* Ge4Au3S2Cl2F7 in P4/mmm: ML-HSE predicted band gap 1.9 eV
* amorphous tellurium hafnium tantalum oxide (Te0.55Hf0.26Ta0.19O2.095): ML-r2SCAN+rVV10 (remark: a learned potential made the glass) density 6.6 g/cm³
* SrNiCoO(PO4)2 in Pm: ML-r2SCAN+U hole mass 4 m_e
* BaV2Pb2Se4 in P-3m1, (0001) surface: ML-vdW-DF3-opt2 surface energy 0.4 J/m²
* ordered Ba0.5Sr0.5Te in Pnna, (101) surface, from the bulk band edges: ML-HSE ionization potential 4.9 eV
* CuZnFeS3 in Pmc2_1: ML-r²SCAN shear modulus 28 GPa
* Be(0001) coating on LaOBr(001): ML-r2SCAN+rVV10 (remark: this method failed a lab check) work of separation 0.2 J/m²
* amorphous Sb24Se51Te25: ML-r2SCAN with HSE06's shift (remark: a learned potential made the glass; this method failed a lab check) predicted Tauc gap 0.9 eV
* AlSb/AlAs0.3125Sb0.6875 on InP(001): ML-HSE06 + SOC (remark: this method failed a lab check) electron barrier from the first layer into the second 0.0 eV
* CoPd/amorphous HfO2 interface, with 2 interfacial O atoms per nm²: ML-r²SCAN (remark: a learned potential made the glass; this method failed a lab check) effective work function 5.1 eV
* Co2VWO6 in P212121: ML-HSE predicted band gap 2.2 eV
* CdAl2O4 in Pnma, (001) surface: ML-r²SCAN surface energy 1.3 J/m²
* Sr6Rh2Pt in P-1: ML-r2SCAN+rVV10 predicted band gap 0.0 eV
* InAs/CdSe on Al0.5625Ga0.4375Sb(001): ML-HSE06 + SOC (remark: this method failed a lab check) hole barrier from the first layer into the second 0.8 eV
* CdGe6Te7PtSe2 in R3, (11-23) surface, from the bulk band edges: ML-HSE ionization potential 5.1 eV
* amorphous SiC0.259N0.466 (2.568 g/cc): ML-r2SCAN+rVV10 (remark: a learned potential made the glass) Young's modulus 184 GPa
* Na7Y2V8O26 in Pm, Ni on V's site: ML-HSE (remark: further charges may be stable) transition level above valence band (+1/0) 0.6 eV
* K0.5Na0.5TaO3/PbTi0.25Ge0.75O3 heterojunction, coherently strained to (001)-oriented LaAl0.75Sc0.25O3: an ML model of a dielectric-dependent hybrid + SOC (remark: this method failed a lab check) hole barrier from the first layer into the second -1.2 eV
* CsAlS2 in I4/mcm, vacancy on the S sublattice: ML-DD-RSH-CAM (remark: further charges may be stable) transition level above valence band (0/-1) 5.2 eV
* YNb2FeCo2O10 in P-1, at 300 K: ML-r2SCAN+U isotopically pure lattice thermal conductivity 3.1 W/(m K)
* RbHfAsS in R3m: ML-r2SCAN+rVV10 (remark: without LO-TO splitting) highest zone-center phonon frequency 289 cm⁻¹
* LaV2O6(IO3) in Pbcm, S-on-O substitution: ML-r2SCAN with HSE06 band edges (remark: further charges may be stable) transition level above valence band (0/-1) 3.0 eV
* amorphous SiNbScON (19.3 at.% Si, 11.6 at.% Nb, 5.5 at.% Sc, 39.5 at.% O and 24.2 at.% N): ML-r²SCAN (remark: a learned potential made the glass) formation energy -2.2 eV/atom
* Ag2ZrSe3 in C2/m, interstitial H: ML-r2SCAN with HSE06 band edges (remark: further charges may be stable) transition level above valence band (+1/0) 1.1 eV
* ordered In0.75Al0.25P in P-43m, Mg-on-Al substitution: ML-DD-RSH-CAM (remark: further charges may be stable) transition level above valence band (0/-1) 0.1 eV
* Zn4B6O12S in I-43m: ML-r²SCAN hole mass 5 m_e
* Y2Mo3O12 in Pba2: ML-r2SCANh predicted band gap 5.0 eV
* C2SF6 in P2_1/m, (100) surface, from the bulk band edges: ML-r2SCAN+U ionization potential 7.9 eV
* La8Al5Fe2Ge5 in I-42m: ML-r²SCAN shear modulus 37 GPa
* Ru5RhGa6 in Immm: ML-r²SCAN predicted band gap 0.0 eV
* Ni(111) coating on SnO(001): ML-r2SCAN+rVV10 with HSE06 band edges electron barrier -0.2 eV
* amorphous titanium niobium bismuth oxide (Ti0.44Nb0.31Bi0.25O2.03): ML-r2SCAN+rVV10 (remark: a learned potential made the glass) density 5.5 g/cm³